| formula | symmetry | functional | bulk modulus K [GPa] |
|---|---|---|---|
| Zn6In5Ag3Te3S12 | P-1 | ML-r2SCAN+rVV10 | 54 |
| cobalt trifluoride | Pmmn | ML-r2SCAN+U | 44.1 |
| Ta<sub>2</sub>Al<sub>4</sub>Ga<sub>9</sub>W | Pmmm | ML-DFT (r2SCAN) | 119 |
| Gd<sub>2</sub>Fe<sub>2</sub>C<sub>3</sub> | C2/m | ML-DFT (r2SCAN) | 129 |